Estimates for ideal, clean interfaces

crystal; method; remark; work of separation W_sep [J/m2]
YNi2(111)/CaGa4O7(20-1) interface; surrogate r2SCAN+rVV10; this method failed a lab check: work of separation; 3.4